ML-r2SCAN+U gives CeV3Se9 (cerium vanadium selenide) [C2/m, #12] a hydrostatic bulk modulus of 25 GPa.
ML-DFT (r2SCAN) gives intermetallic YAgAl3 [Pnma, #62] a hydrostatic bulk modulus of 87 GPa.
ML-DFT (r2SCAN) predicts that Nb3Ga2Pd3Se5O2 [P2/m, #10] has a hydrostatic bulk modulus of 54 GPa.
ML-DFT (r2SCAN) gives intermetallic Y2PtGa3 [Fmmm, #69] a hydrostatic bulk modulus of 91 GPa.